Rough figures, taken from calculations and perturbed at random

When the N-Lu pair (N_{O}–Lu_{Hf}) in monoclinic hafnium oxide is calculated with approximate HSE06 (remark: the host may rearrange around Lu_Hf–N_O(+1)), the (-2/+1) CTL above the VBM is 2.29 eV.

When the La–vacancy pair moving on the Zr sublattice in monoclinic zirconia (net charge -5) is calculated with approximate r2SCAN, the [0 0 1] migration barrier is 2.16 eV.

We ran approximate HSE06 on Ge on Si's site next to interstitial C in 4H-SiC (P63mc) and found that its pair binding energy (positive = bound) for neutral pair from neutral constituents is -0.7 eV.

When the La-Al pair (La_{Hf}–Al_{Hf}) in HZO (Pc) (ordered alloy phase) is calculated with approximate HSE06 (remark: the host may rearrange around Al_Hf–La_Hf(+1); the host may rearrange around Al_Hf–La_Hf(0)), the (0/+1) CTL above the VBM is 0.29 eV.

When the vacancy-Al pair (V_{O}–Al_{Mg}) in magnesium oxide is calculated with approximate HSE06, the pair binding energy (positive = bound) for neutral pair from neutral constituents is -0.24 eV.

We ran approximate HSE06 on the vacancy-Al pair (V_{B}–Al_{B}) in h-boron nitride (P63/mmc) (remark: Al_B–v_B(0) has rearranged away from the named sites) and found that its (-1/0) CTL below the CBM is 1.8 eV.